{"formula": "Cs2TiTeS2", "sg": "Cmcm", "case": "(310) surface", "xc": "ML-r2SCAN+rVV10", "ionization energy [eV]": 4.22}
{"formula": "Mg3Te2S(116) surface", "sg": "I-4m2", "xc": "ML-r2SCAN+rVV10", "ionization energy [eV]": 6.06}
{"formula": "KHTeO4(010) surface", "sg": "Pc", "xc": "ML-r2SCAN+rVV10", "ionization energy [eV]": 6.13}
{"formula": "Ag2ZnSiSe3S(010) surface", "sg": "Pmn21", "xc": "ML-r2SCAN meta-GGA", "ionization energy [eV]": 5.28}
{"formula": "Tl4PaS4", "sg": "C2/m", "case": "(311) surface", "xc": "ML-r2SCAN+rVV10", "ionization energy [eV]": 3.25}
{"formula": "BaAg2SiTe4", "sg": "I222", "case": "(010) surface", "xc": "ML-r2SCAN meta-GGA", "ionization energy [eV]": 4.95}
{"formula": "WO3", "sg": "R-3c", "case": "(01-18) surface", "xc": "ML-r2SCAN+rVV10", "ionization energy [eV]": 8.12}
{"formula": "Sr5Ca3Si4(110) surface", "sg": "Pm", "xc": "ML-r2SCAN meta-GGA", "ionization energy [eV]": 2.44}
{"formula": "Y2WO6 (yttrium oxytungstate)", "sg": "C2/c", "case": "(42-1) slab", "xc": "ML-r2SCAN meta-GGA", "ionization energy [eV]": 6.63}
{"formula": "KLuZnS3(010) surface", "sg": "Cmcm", "xc": "ML-r2SCAN meta-GGA", "ionization energy [eV]": 3.56}
{"formula": "MgZnTe2(11-20) surface", "sg": "R3m", "xc": "ML-r2SCAN+rVV10", "ionization energy [eV]": 5.72}
{"formula": "Y2MnPdO6(031) surface", "sg": "P21/c", "xc": "ML-r2SCAN meta-GGA", "ionization energy [eV]": 5.31}
{"formula": "Ag2MgSnSe4", "sg": "P-42m", "case": "(112) surface", "xc": "ML-r2SCAN+rVV10", "ionization energy [eV]": 5.75}
{"formula": "PbSnF5", "sg": "C2/c", "case": "(100) surface", "xc": "ML-r2SCAN meta-GGA", "ionization energy [eV]": 7.05}
{"formula": "K5InSe4(010) surface", "sg": "Pmn21", "xc": "ML-r2SCAN+rVV10", "ionization energy [eV]": 3.45}
{"formula": "RbH6Si12C12O3I(011) surface", "sg": "P1", "xc": "ML-r2SCAN meta-GGA", "ionization energy [eV]": 4.46}
{"formula": "KMg2BiS4(01-12) surface", "sg": "P-3m1", "xc": "ML-r2SCAN meta-GGA", "ionization energy [eV]": 4.80}
{"formula": "Bi3ScTe6(02-21) surface", "sg": "R-3", "xc": "ML-r2SCAN meta-GGA", "ionization energy [eV]": 5.22}
{"formula": "Sr3Ce2HfP6(010) surface", "sg": "C2/m", "xc": "ML-r2SCAN+rVV10", "ionization energy [eV]": 3.80}
{"formula": "Rb5PrHgSe7(010) surface", "sg": "Cmcm", "xc": "ML-r2SCAN+rVV10", "remark": "4f levels left out", "ionization energy [eV]": 3.26}
{"formula": "BePo", "sg": "P63mc", "case": "(11-20) surface", "xc": "ML-r2SCAN+rVV10", "ionization energy [eV]": 5.01}
{"formula": "MnSeO3 (manganese(II) selenite)", "sg": "Pnma", "case": "(001) slab", "xc": "ML-r2SCAN+rVV10", "ionization energy [eV]": 5.59}
{"formula": "Li2HoYS4(31-1) surface", "sg": "P2/m", "xc": "ML-r2SCAN+rVV10", "remark": "4f levels left out", "ionization energy [eV]": 5.53}
{"formula": "ZnHfN2(01-13) surface", "sg": "P3m1", "xc": "ML-r2SCAN meta-GGA", "ionization energy [eV]": 4.62}